Estimates, from a fitted model

For each compound: ML-estimated Debye temperature Θ_D [K]; ML-estimated formation enthalpy [eV/atom]; ML-estimated rigidity modulus [GPa]; ML-estimated elastic modulus [gigapascals]; ML-estimated linear thermal expansion coefficient [10⁻⁶ K⁻¹]
Rb5Zr6O: 140 -0.27 8.1 21.4 23.8
Si₇Ir₃: 428 -0.51 93 229 7.4
MgAsPb₂: 147 -0.22 16.5 43.3 18.5
P63/mmc Ti0.8Fe2.2: 475 -0.20 79 207 10.6
SmTeBi: 195 -1.2 31.8 82 14.5
Nd₆Pt₇Si₁₆: 346 -0.9 64 168 10.7
NdNiBi: 249 -0.79 42.7 108 13.3
P6/mmm MnSi₂Os₃: 360 -0.31 122 308 8.3
Ga0.4Al0.6: 343 -0.02 28.8 77 20.1
Al₁₂Rh₁₇: 441 -0.9 96 254 10.3
Fd3̄m V₆CCo₆: 469 -0.25 88 237 9.4
GdVCuTa: 225 -0.04 37.4 98 9.0
ZnH₈C₄Br₂S₂: 198 -0.20 5.3 13.7 26.3
Nb₆Ga₃₁: 330 -0.24 62 155 14.3
LuTi3Cu6Pt3: 307 -0.52 66 178 12.0
Bi₂OCe: 169 -1.7 24.5 63 17.9
Y3Ru4Sn13: 263 -0.46 46.0 118 13.4
La₃Ni₁.₈₉In₆.₉₃S₀.₀₇: 228 -0.57 33.4 88 15.5
HoCd₂: 219 -0.38 32.4 84 16.3
I4/mcm Na₅Te₃: 201 -1.0 11.6 28.9 31.3
As5Sn2Ga: 249 -0.14 30.5 75 12.1
Au₀.₁Pt₀.₉Te₂: 198 -0.27 30.3 79 12.3
CeCo₂As₁.₇₁Ge₀.₂₉: 346 -0.78 65 167 13.6
Fm-3m ZrGeSb2: 286 -0.55 47.9 123 13.3